# Predictions of a model fitted to DFT (not simulated directly)

[ML-RPBE] Ca₃Ga₂O₆ in I4/mmm, No. 139, (101) surface: adsorption energy of N by RPBE = 2.2 eV